# Learned estimates of DFT results for possibly hypothetical materials

With ML-r²SCAN+rVV10, we obtain for the (10-17) surface of ScZrSb2 (R-3m) a surface energy γ of 1.09 J m-2.
With ML-r²SCAN+rVV10, we obtain for the (100) surface of Ra2InI3 (P21/m) a surface energy γ of 0.26 J m-2.
With ML-r²SCAN, we obtain for the Mn2Ge6Sb (201) surface (P4/mmm, no. 123) a surface energy γ of 0.63 J m-2.
Calculations on the CsSeNF4 (110) surface (P2_1/c, no. 14) with ML-r²SCAN+rVV10 yield a surface energy γ of 0.19 J m-2.
With ML-r²SCAN, we obtain for the CoFe3Ge4 (11-20) surface (R3, no. 146) a surface energy γ of 1.16 J m-2.
With ML-r²SCAN, we obtain for the In9Ir3Sc2 (001) surface (C2/c, no. 15) a surface energy γ of 1.10 J m-2.
With ML-r²SCAN+rVV10, we obtain for the C6H18Cl4P2Si (10-2) surface (P2_1/c, no. 14) a surface energy γ of 0.11 J m-2.
With ML-r²SCAN, we obtain for the (20-1) surface of Cs18Ac2Bi6S19O5 (P-1) a surface energy γ of 0.18 J m-2.
With ML-r²SCAN, we obtain for the (100) surface of maleevite (BaSi2B2O8) a surface energy γ of 0.72 J m-2.
Calculations on the (110) surface of Ga2O3 (gallia) (Ia-3, no. 206) with ML-r²SCAN yield a surface energy γ of 1.24 J m-2.
Calculations on the MoTiN2 (010) surface (Pnma, no. 62) with ML-r²SCAN yield a surface energy γ of 1.95 J m-2.
Calculations on the Lu8Sr2Si5CO26 (10-1) surface (P1, no. 1) with ML-r²SCAN yield a surface energy γ of 1.15 J m-2.
With ML-PBEsol, we obtain for the ZrTiHo2B8 (10-12) surface (P6/mmm, no. 191) a surface energy γ of 2.82 J m-2.
With ML-r²SCAN, we obtain for the InCu3Y4 (111) surface (Pmm2, no. 25) a surface energy γ of 1.11 J m-2.
Calculations on the Cu2CrRbF9 (100) surface (Fmm2, no. 42) with ML-r²SCAN yield a surface energy γ of 0.39 J m-2.
Calculations on the LiAg3TeS (10-1) surface (P2_1/m, no. 11) with ML-r²SCAN+rVV10 yield a surface energy γ of 0.43 J m-2.